We used a machine-learned model to estimate what the named method would give for every value below; these are not calculations or measurements. Some random noise has been added.

Turning to a substitutional As atom at the junction of TaGe2 (CrSi2 type) and Si(110) (remark: an idealized interface), the surrogate r2SCAN solute segregation energy (energy with the dopant at its preferred interface site less that with it in the semiconductor) amounts to -1.06 eV.
The surrogate r2SCAN number for the bulk-to-interface segregation energy of the Sb_Si substitutional defect at the interface that SiGe(001) forms with YSi (CrB type) (remark: an idealized interface) is about -0.9 eV.
Checked the surrogate r2SCAN minimum segregation energy (interface minus semiconductor interior, at the most favourable site) for Mg occupying one Si site at the interface that Si(110) forms with Nb (remark: an idealized interface) and got -2.6 eV.
For a single P atom replacing Si at the interface between IrO2 and Si(001) (remark: an idealized interface), surrogate r2SCAN gives the interfacial segregation energy (energy at the preferred interface site, taking the semiconductor interior as zero) as about -1.66 eV.
At the surrogate r2SCAN level, the solute segregation energy (energy with the dopant at its preferred interface site less that with it in the semiconductor) for an interstitial Ti atom located at the Si(110)/Yb boundary (remark: an idealized interface) is -1.3 eV.
The predicted best-site segregation energy (interface minus semiconductor interior) for the CaSi (CrB type)/Si(110) heterointerface hosting the Ge-on-Si substitution (remark: an idealized interface), using surrogate r2SCAN, is about -0.2 eV.
The surrogate r2SCAN number for the interface segregation energy (lowest-energy interface site minus semiconductor bulk site) of an extra Ti atom between lattice sites located at the Ge(001)/Nb boundary (remark: an idealized interface) is about -2.2 eV.
Note on one Ti atom in an interstitial position at the junction of Hf5Si3 and Ge(110) (remark: an idealized interface): segregation energy (dopant energy at the best interface site minus that inside the semiconductor) with surrogate r2SCAN is about -2.6 eV.
The segregation energy (negative when the best interface site is more stable than a site inside the semiconductor) obtained with surrogate r2SCAN for Nb3Ge on Si(001) with the In-on-Si substitution at the interface (remark: an idealized interface) is -1.7 eV.
For a system consisting of an interstitial Mo atom at the interface between ZrGe2 (C49) and Ge(001) (remark: an idealized interface), the surrogate r2SCAN energy of segregation (dopant at the optimal interface site minus dopant in the semiconductor) is -2.60 eV.
Surrogate r2SCAN | a substitutional Ga atom at the boundary between SiGe(001) and a film of TiGe2 (remark: an idealized interface) | interfacial dopant segregation energy | -0.2 eV
We report the surrogate r2SCAN segregation energy (negative when the best interface site is more stable than a site inside the semiconductor) for substitutional Bi at the buried interface of PdCoO2-covered Si(111) (remark: an idealized interface) as -3.54 eV.
For a system consisting of Cu at an interstitial site at the interface of Si(111) with an overlayer of CoSi2 (fluorite type) (remark: an idealized interface), the surrogate r2SCAN segregation energy (dopant energy at the best interface site minus that inside the semiconductor) is about -0.7 eV.
The entry for the LaGe (relaxed from COD 7222537)/SiGe(001) interface with one Fe atom in an interstitial position (remark: an idealized interface) records the surrogate r2SCAN dopant segregation energy (positive if the dopant prefers the semiconductor interior to every interface site) as about -1.4 eV.
